Ag$_{2}$CaSiTe$_{4}$ in I222, Ho-on-Ag substitution
functional: ML-HSE06 hybrid DFT
remark: further charges may be stable; 4f levels left out
(0/1+) level relative to the valence band maximum: 0.3 eV

Al$_{2}$CuPS$_{2}$ in I$\bar{4}$m2, Al-on-Cu antisite
functional: ML-HSE06 hybrid DFT
remark: further charges may be stable
(0/1+) level relative to the valence band maximum: 1.8 eV

ZrTiO4 in P2/c, interstitial H
functional: ML-DD-RSH-CAM
remark: further charges may be stable
(0/1+) level relative to the valence band maximum: 4.4 eV

Hf$_{3}$GeO$_{8}$ in P1, Hf vacancy
functional: ML-HSE06 hybrid DFT
remark: further charges may be stable
(0/1+) level relative to the valence band maximum: 1.2 eV

CdUBa$_{2}$Se$_{3}$S$_{3}$ in P1, Ba vacancy
functional: ML-r2SCAN with HSE06 band edges
remark: further charges may be stable
(0/1+) level relative to the valence band maximum: 0.4 eV

monteponite (CdO), C-on-O substitution
functional: ML-HSE06 hybrid DFT
remark: further charges may be stable
(0/1+) level relative to the valence band maximum: 1.0 eV

GaCdON in Pca2$_{1}$, Al-on-Ga substitution
functional: ML-HSE06 hybrid DFT
remark: further charges may be stable
(0/1+) level relative to the valence band maximum: 0.2 eV

C7H9N3O in P21/c, O on C's site
functional: ML-DD-RSH-CAM
remark: further charges may be stable
(0/1+) level relative to the valence band maximum: 1.4 eV